- InHfSbS5 [P2_1, #4]: ML-hybrid DFT (HSE06) high-frequency dielectric constant 7.38
- RbNiSbF6 [P3, #143]: ML-hybrid DFT (HSE06) predicted VBM–CBM gap 5.49 eV
- Hf20Zr7N26 [R-3m]: ML-DFT (r2SCAN) shear modulus 165 GPa
- amorphous gallium-silicon-arsenic-selenium (8 at.% Ga, 15 at.% Si, 52 at.% As and 25 at.% Se): an ML model of a learned potential specific mass 4.14 g/cc
- Ag3Mn2SnF9 (silver manganese tin fluoride) [P-3m1, #164]: ML-r2SCAN+U predicted VBM–CBM gap 1.72 eV
- Ba3Sb2O [Pbam, #55], N substituting for O, growth conditions giving the lowest defect formation energy: ML-r2SCAN+rVV10 with HSE06 band edges (remark: further charges may be stable) formation energy with the Fermi level at midgap 2.24 eV
- Ta3Sn on GaN(0001): ML-DFT (r2SCAN) interfacial energy γ 0.43 J m⁻²
- Mg7GeSe2S6 [Fm-3m]: an ML model of an optimally tuned hybrid with spin-orbit coupling predicted VBM–CBM gap 2.71 eV
- bilayer TaPtTe5: ML-r2SCAN+rVV10 (remark: this method failed a lab check) work of adhesion (Wad) 0.348 J m⁻²
- Be4ZrN4 (beryllium zirconium nitride) [C2/c, #15]: ML-HSE06, on the structure from r2SCAN electronic contribution to the relative permittivity at the HSE06 level 5.64
- Ba-Tl-Bi compound Ba3TlBi3 [Cmce, #64]: ML-r2SCAN+rVV10 enthalpy of formation -0.95 eV per atom
- amorphous aluminum-tellurium-selenium (59 at.% Al, 12 at.% Te and 29 at.% Se): ML-r2SCAN+rVV10 (remark: a learned potential made the glass) formation energy -0.50 eV per atom
- Fe3Pt4Ag [P4/mmm], (114) surface: ML-DFT-PBEsol WF 5.01 eV
- Fm-3m TiN(100) on Cc Ga2S3(010): ML-r2SCAN+rVV10 with HSE06 band edges (remark: this method failed a lab check) Ec − EF at the interface 1.10 eV
- Sr2GdTaO6 [R-3]: ML-DFT (r2SCAN) enthalpy of formation -3.42 eV per atom
- aluminium, isolated Ru impurity: ML-DFT (r2SCAN) heat of solution ΔH_sol from the pure element -1.84 eV
- Li4PbCl6 (lithium lead chloride) [R-3c, #167]: ML-r2SCAN+rVV10 (remark: without LO-TO splitting) highest phonon wavenumber at q = 0 (without LO–TO splitting) 352 cm^-1
- Ba-Ag-Ga compound BaAg2Ga [Pnma, #62], (110) facet: ML-DFT (r2SCAN) WF 3.04 eV
- Cr3ReB8 (chromium rhenium boride) [Cmmm, #65], (021) facet: an ML model of the study of adsorption in HSE06+D4 (starting from r2SCAN's structures) H adsorption energy (HSE06+D4) -0.95 eV
- Mg2SeS [R3m, #160], S-on-Mg antisite defect: ML-hybrid DFT (HSE06) (remark: further charges may be stable) (0/+1) charge transition level above the VBM 0.97 eV
- CoMn(CO3)2 [R-3]: ML-r2SCAN+U conduction-band effective mass 9.7 m_e
- AcAg3P16 (actinium silver phosphide) [Cm, #8]: ML-hybrid DFT (HSE06) high-frequency dielectric constant 10.0
- ZnGaNiPd4Pt [P-3m1, #164]: ML-DFT (r2SCAN) shear modulus 55 GPa
- Bi4Te5Se [C2/m, #12]: ML-r2SCAN+rVV10 enthalpy of formation -0.25 eV per atom
- Al0.5In0.5As/In0.5625Al0.4375As0.25P0.75 interface, (110) orientation, at the in-plane lattice constant of InP: ML-HSE06 + spin-orbit coupling (remark: this method failed a lab check) band offset VBM(In0.5Al0.5As) − VBM(In0.5625Al0.4375As0.25P0.75) 0.19 eV
- Zr3GaB [P63/mmc]: ML-DFT (r2SCAN) intraband plasma frequency 3.27 eV
- KNi2(BO3)F2 [R-3c], B and Ni on each other's sites, charge: 0: ML-DFT (r2SCAN) swap energy ΔE_swap for two nearby atoms 3.62 eV
- Pm-3m cesium lead chloride (110)/F-43m gallium phosphide (100) heterointerface, coincidence cell 2: ML-r2SCAN+rVV10 with HSE06 band edges band offset VBM(CsPbCl3) − VBM(GaP) -0.17 eV
- amorphous Si43Se47Te10: an ML model of a learned potential specific mass 3.28 g/cc
- PdCoO2(01−11) covered by indium(101): ML-r2SCAN+rVV10 (remark: this method failed a lab check) separation work 1.95 J m⁻²
- Ca4S3Se [Pmn21]: ML-DFT (r2SCAN) B0 45.2 GPa
- BaLaCuSe3 (barium lanthanum copper selenide) [Cmcm, #63]: ML-r2SCAN+rVV10 (remark: without LO-TO splitting) highest phonon wavenumber at q = 0 (without LO–TO splitting) 189 cm^-1